| crystal | theory | remark | ideal work of separation [J/m2] |
|---|---|---|---|
| trigonal La$_{2}$O$_{2}$S(0001) with a cubic ScPt$_{3}$(111) overlayer | ML-r2SCAN+rVV10 | this method failed a lab check | 1.5 |
| hexagonal Ti$_{5}$Si$_{3}$(10$\bar{1}$1) with a trigonal Te(10$\bar{1}$0) overlayer | ML-r2SCAN+rVV10 | this method failed a lab check | 2.7 |
| R-3m RbLaO2(10-14) on I4/mcm Zr2Ni(101) | ML-r2SCAN+rVV10 | this method failed a lab check | 1.6 |
| Pnma YScO3(100) on Immm Rb2PtS2(011), fit 2 | ML-r2SCAN+rVV10 | this method failed a lab check | 0.6 |
| hexagonal Sm(0001) with a hexagonal AlN(0001)B overlayer | ML-r2SCAN+rVV10 | this method failed a lab check | 3.5 |
| Pm-3m YAg(110) on Fm-3m NaCl(100) | ML-r2SCAN+rVV10 | this method failed a lab check | 0.4 |
| monoclinic Te$_{2}$O$_{5}$(10$\bar{1}$) with an orthorhombic YF$_{3}$(101) overlayer, fit 4 | ML-r2SCAN+rVV10 | this method failed a lab check | 0.9 |
| monoclinic LaTaO$_{4}$(100) with a cubic GaP(110) overlayer, fit 3 | ML-r2SCAN+rVV10 | this method failed a lab check | 0.9 |
| P-3m1 SnSe2(0001) on Pnma SrIn2O4(001) | ML-r2SCAN+rVV10 | this method failed a lab check | 0.4 |
| tetragonal Pd$_{4}$Se(100) with a cubic GaN(110) overlayer | ML-r2SCAN+rVV10 | this method failed a lab check | 2.4 |
| rhombohedral Ba$_{3}$Nb$_{2}$O$_{8}$(01$\bar{1}$2) with a tetragonal PrSF(001) overlayer | ML-r2SCAN+rVV10 | this method failed a lab check | 0.8 |
| monoclinic As$_{2}$Se$_{3}$(010) with a cubic Na(110) overlayer | ML-r2SCAN+rVV10 | this method failed a lab check | 1.0 |
| trigonal Mg$_{4}$Nb$_{2}$O$_{9}$(0001) with a cubic Li(111) overlayer | ML-r2SCAN+rVV10 | this method failed a lab check | 1.7 |
| P63/mmc Ti(10-10) on P63mc CdS(10-10) | ML-r2SCAN+rVV10 | this method failed a lab check | 2.6 |
| monoclinic CuAl(001) with a rhombohedral KErS$_{2}$(10$\bar{1}$1) overlayer | ML-r2SCAN+rVV10 | this method failed a lab check | 1.0 |
| hexagonal Ti(0001) with a hexagonal Ti$_{3}$AlC$_{2}$(0001) overlayer | ML-r2SCAN+rVV10 | this method failed a lab check | 4.5 |
| Pnma HfSi(110) on Fd-3m Gd2Ti2O7(110) | ML-r2SCAN+rVV10 | this method failed a lab check | 1.4 |
| cubic Cu(110) with an orthorhombic BaSiN$_{2}$(010) overlayer, fit 4 | ML-r2SCAN+rVV10 | this method failed a lab check | 1.1 |
| InSe(0001) (P$\bar{6}$m2) with a cubic ZnTe(100) overlayer, fit 2 | ML-r2SCAN+rVV10 | this method failed a lab check | 0.3 |
| tetragonal RuO$_{2}$(110) with a tetragonal Pb$_{2}$ZrTiO$_{6}$(100) [perovskite (110)] overlayer, fit 3 | ML-r2SCAN+rVV10 | this method failed a lab check | 2.1 |
| Pm-3m Fe4N(110) on I4/mmm TiAl3(101) | ML-r2SCAN+rVV10 | this method failed a lab check | 4.1 |
| orthorhombic Cu$_{3}$Ge(001) with an orthorhombic IrSi(101) overlayer | ML-r2SCAN+rVV10 | this method failed a lab check | 2.6 |
| F-43m GaAs(110) on Ia-3 Sc2O3(110) | ML-r2SCAN+rVV10 | this method failed a lab check | 0.7 |
| cubic Li$_{2}$AgSb(110) with a hexagonal MoP(0001) overlayer | ML-r2SCAN+rVV10 | this method failed a lab check | 2.5 |
| cubic MgSe(100) with a cubic RbGeI$_{3}$(110) overlayer | ML-r2SCAN+rVV10 | this method failed a lab check | 0.2 |
| Cmc21 SrBi2Ta2O9(110) on Fm-3m YN(100) | ML-r2SCAN+rVV10 | this method failed a lab check | 1.3 |
| rhombohedral KYS$_{2}$(0001) with a trigonal SnSe$_{2}$(0001) overlayer | ML-r2SCAN+rVV10 | this method failed a lab check | 0.3 |
| tetragonal SnF$_{4}$(001) with a hexagonal Ti$_{5}$Si$_{3}$(10$\bar{1}$0) overlayer | ML-r2SCAN+rVV10 | this method failed a lab check | 3.8 |
| orthorhombic TlI(001) with a cubic LaMg$_{3}$(110) overlayer | ML-r2SCAN+rVV10 | this method failed a lab check | 0.9 |
| Pnma Ir2Si(100) on R-3m Sb2Te2Se(0001) | ML-r2SCAN+rVV10 | this method failed a lab check | 2.0 |
| orthorhombic Ca$_{2}$GeO$_{4}$(100) with a tetragonal Sn(100) overlayer | ML-r2SCAN+rVV10 | this method failed a lab check | 0.6 |
| rhombohedral Bi$_{2}$Te$_{3}$(0001) with a hexagonal Nd(0001) overlayer | ML-r2SCAN+rVV10 | this method failed a lab check | 1.9 |